Lu6RuO10 [P213] / ML-r2SCAN / clamped-ion dielectric permittivity ε(∞): 4.8
KBaAsO4 [#2] / ML-HSE06 / clamped-ion dielectric permittivity ε(∞): 2.7
Ba3Sr2Si2N6 [#15] / ML-HSE06 / clamped-ion dielectric permittivity ε(∞): 5.1
NaOH [#129] / ML-r2SCAN and r2SCAN+rVV10 / clamped-ion dielectric permittivity ε(∞): 2.3
Na9W3SbS16 [#81] / ML-r2SCAN / clamped-ion dielectric permittivity ε(∞): 4.1
NaHfO(PO4) [#15] / ML-r2SCAN / clamped-ion dielectric permittivity ε(∞): 3.0
SrAg2MnV2O8 [#15] / ML-r2SCAN+U and HSE06 / clamped-ion dielectric permittivity ε(∞): 4.2
Ca5Be16AlN15 [#173] / ML-r2SCAN / optical dielectric constant calculated with r2SCAN: 4.7
TaV2MoO6 [R3] / ML-HSE06 / clamped-ion dielectric permittivity ε(∞): 6.3
ordered Ba0.25Sr0.75Te [#65] / ML-r2SCAN and r2SCAN+rVV10 / clamped-ion dielectric permittivity ε(∞): 5.4
SnP3O9 [#149] / ML-HSE06 / clamped-ion dielectric permittivity ε(∞): 2.6
Ho3SiPb4Cl3F24 [P21/m] / ML-HSE06 / clamped-ion dielectric permittivity ε(∞): 2.7
ZrSnSiO6 [#163] / ML-HSE06 / clamped-ion dielectric permittivity ε(∞): 4.0
LaCu(SO4)2 [#164] / ML-HSE06 / clamped-ion dielectric permittivity ε(∞): 2.7
Ca3YRhO6 [#167] / ML-HSE06 / clamped-ion dielectric permittivity ε(∞): 4.1
SrH2 [P-62m] / ML-r2SCAN and r2SCAN+rVV10 / clamped-ion dielectric permittivity ε(∞): 3.8
ZrNbO3P [#14] / ML-HSE06 / clamped-ion dielectric permittivity ε(∞): 10
PuScO4 [#7] / ML-r2SCAN / optical dielectric constant calculated with r2SCAN: 6.3
GaTaN2 [#194] / ML-r2SCAN / optical dielectric constant calculated with r2SCAN: 13
KLuMg6S8 [#166] / ML-HSE06 / clamped-ion dielectric permittivity ε(∞): 4.2
Na3HTe [#15] / ML-HSE06 / clamped-ion dielectric permittivity ε(∞): 4.0
K4CdSb2 [#166] / ML-r2SCAN / optical dielectric constant calculated with r2SCAN: 4.9
Ca2NiIrO6 [#225] / ML-r2SCAN+U and HSE06 / clamped-ion dielectric permittivity ε(∞): 6.4
Cs2GeTe2Se [#12] / ML-r2SCAN / optical dielectric constant calculated with r2SCAN: 4.4